# Surrogate-model predictions for materials that may not exist

| formula | space group | theory | me* [mₑ] |
|---|---|---|---|
| Zn3NpCsH2Cl14 | I-42m | ML-r²SCAN+rVV10 | 23.0 |
| MgGe4O10·4H2O | P-1 | ML-r²SCAN+U | 0.46 |
| C14H18Cl2V2O2Th | Cc | ML-r²SCAN+rVV10 | 22.4 |
| Na2ZnSnTe4 | I-42m | ML-r²SCAN+rVV10 | 0.274 |
| C6H18Cl4CoN2 | P-1 | ML-r²SCAN+rVV10 | 39 |
| C17H15BrO | C2 | ML-r²SCAN+rVV10 | 5.9 |
| TiCaTeO6 | P1 | ML-r2SCAN meta-GGA | 1.38 |
| Yb2Te5O13 | P-1 | ML-r²SCAN+rVV10 | 48 |
| BiCu2O4 | C2/c | ML-r²SCAN+U+rVV10 | 1.73 |
| Cs8P2Se | Immm | ML-r²SCAN+rVV10 | 0.37 |
| Sn2InCuSiN4 | P-1 | ML-r²SCAN+rVV10 | 0.53 |
| InKRb2Cl4 | P2/m | ML-r²SCAN+rVV10 | 0.70 |
| Ba3CdTa2O9 (barium cadmium tantalate) | P-3m1 | ML-r²SCAN+U | 1.18 |
| Ac3K9SeO10 | P63 | ML-r²SCAN+rVV10 | 0.74 |
| Cu6Zn3As4O12 | P1 | ML-r2SCAN meta-GGA | 1.40 |
| Ag2CrS4 | Pnma | ML-r2SCAN meta-GGA | 1.81 |
| C4H14CdCl2N2O5S | P21 | ML-r²SCAN+rVV10 | 1.08 |
| ZnTe6O13 | R-3 | ML-r2SCAN meta-GGA | 2.71 |
| TaBa3H2Cl12O2 | R-3 | ML-r²SCAN+rVV10 | 12.1 |
| TlCs2Br3 | C2/m | ML-r²SCAN+rVV10 | 0.74 |
| C28H37N3O9 | P1 | ML-r²SCAN+rVV10 | 13.7 |
| TlN2H6Cl3 | C2/m | ML-r²SCAN+rVV10 | 0.52 |
| La4LiNa7K4Br21F3 | R-3 | ML-r²SCAN+rVV10 | 39 |
| GaNiH20C28N16O4 | C2/m | ML-r²SCAN+rVV10 | 12.3 |